Source of all values: a machine-learned model estimating the named method's output, not calculations or measurements. Some random noise has been added.

Applied to the complex formed when interstitial Co joins a complex of one vacancy and three Sn on adjoining lattice sites in Si-I, ML-estimated HSE06 gives the sequential binding energy (energy with which the preformed neutral cluster holds one further neutral interstitial) as about 1.7 eV.
System: the Ru(0001)-on-rock salt-structured MgO(001) interface carrying 2.3e14 atoms/cm² of N (remark: not checked against measurements); functional: ML-estimated r²SCAN; work of adhesion (energy per area to part the interface into relaxed surfaces, leaving the impurity where the energy is lower): 0.6 J m-2.
For the binding energy (positive if they attract) (between neutral defects) of the V$_\text{Ge}$-Ta$_\text{Ge}$ associate in zinc-blende Si$_{0.5}$Ge$_{0.5}$ (F$\bar{4}$3m, an ordered alloy), ML-estimated HSE06 yields 2.7 eV.
The ML-estimated r²SCAN prediction for the segregation energy of substitutional Be at an interface site in the HfSi₂/SiGe(001) stack (remark: an idealized interface) is -1.36 eV.
Within the ML-estimated HSE06 approximation, the binding energy of the complex (positive if bound) for neutral pair from neutral constituents for P on O's site next to interstitial Cl in bixbyite In2O3 (Ia-3) takes the value 2.3 eV.
In ML-estimated r²SCAN, the separation energy per unit area (after relaxation, impurity kept on the side that minimizes the energy) associated with the Mo(110)/Mo-terminated CuAl2-structured Mo₂B(001) stack with Mg at 11.4 atoms per nm² between the layers (remark: not checked against measurements) is about 2.72 J m-2.
We report the ML-estimated r²SCAN energy of segregation (dopant at the optimal interface site minus dopant in the semiconductor) for the Bi_Ge substitutional defect where Y₅Ge₃ meets Ge(111) (remark: an idealized interface) as -1.3 eV.
The ML-estimated r²SCAN prediction for the dopant segregation energy (best interface site relative to the semiconductor interior, negative if the interface is preferred) of Pd at an interstitial site at the buried interface of Re (hcp)-covered Si(111) (remark: an idealized interface) is -2.03 eV.
In this work, the relaxed separation work for Tl(0001) deposited over N at a coverage of 1.42 ML on rhombohedral MoB2-structured MoB₂(011̄2) (remark: this method has passed no lab check, and failed one on pairs that react) at the ML-estimated r²SCAN+rVV10 level is 1.3 J m-2.
This section concerns Y(0001) in contact with HfO₂(210) (polar orthorhombic hafnia type) across an interface containing an amount of H equivalent to 0.40 ML (remark: this method failed a lab check: a work of adhesion's change between two substrates), whose impurity-modified work of separation in ML-estimated r²SCAN+rVV10 is 2.2 J m-2.
Checked the ML-estimated HSE06 capture energy (drop in energy on adding one neutral interstitial to the neutral cluster) for diamond-cubic germanium containing Ru at an interstitial site attached to a vacancy decorated with three Se on adjacent substitutional sites and got 1.7 eV.
